## Ti5Ru3 (Cmmm, no. 65)
ML-r2SCAN results
imaginary dielectric function ε_2 (interband only) at 3 eV: 25.8

## Bi3SnO (Imma)
ML-r2SCAN results
net magnetization: 0.000 μB per atom

## Na2BiIO6 (Fm-3m, no. 225)
ML-r2SCAN results
predicted fundamental gap including spin–orbit effects: 1.51 eV

## Hf6RuAs2 (P-62m)
ML-r2SCAN results
spectral reflectance R(λ) at 550 nm: 53.9 %

## HGeTe (Ima2, no. 46)
ML-r2SCAN+rVV10 results
imaginary dielectric function ε_2 (interband only) at 1.5 eV: 3.55

## Na2BSO4F3 (P-1), at 300 K
ML-r2SCAN results
heat-capacity-weighted anharmonic linewidth-to-frequency ratio in percent: 6.58

## MgMo6S8 (P-31m, no. 162)
ML-r2SCAN results
imaginary dielectric function ε_2 (interband only) at 5 eV: 10.7

## NaFeCr2O4 (P21/m)
ML-r2SCAN+U results
net magnetization: 0.001 μB per atom